Estimates for ideal, clean interfaces

At the surrogate r2SCAN+rVV10 level, Al(001) on BaO-ended BaTiO3(001) (cubic perovskite structure) (remark: this method failed a lab check: a work of adhesion's change between two substrates) shows a work of separation (WoS) of 0.6 J m⁻².

At the surrogate r2SCAN+rVV10 level, a Pnma SrNbO3(100)/P-6m2 NbN(10-11) stack shows a work of interfacial separation of 3.01 J m⁻².

According to surrogate r2SCAN+rVV10, a Fd-3m NdPt2(111)/R-3m Bi2Se3(0001) stack (remark: this method failed a lab check: work of separation) has a work of interfacial separation of 1.88 J m⁻².

At the surrogate r2SCAN+rVV10 level, a P42/mnm RuO2(100)/P63/mmc MoS2(0001) stack (remark: this method failed a lab check: work of separation) shows a work of interfacial separation of 0.34 J m⁻².